# Properties predicted by machine learning (not simulated directly)

We ran ML-r2SCAN+rVV10 on non-crystalline (HfO2)0.69(B2O3)0.19(SiO2)0.119 (remark: a learned potential made the glass) and found that its formation energy is -3.3 eV/atom.

When amorphous Ga87P13 is calculated with ML-DFT-r2SCAN (remark: a learned potential made the glass), the formation energy is 0.1 eV/atom.

We ran ML-r2SCAN+rVV10 on non-crystalline Hf0.82Zr0.13Y0.05O0.809N0.777 (remark: a learned potential made the glass) and found that its formation energy is -2.7 eV/atom.

We ran ML-r2SCAN+rVV10 on a-In63Ga12Ge25 (remark: a learned potential made the glass) and found that its formation energy is 0.1 eV/atom.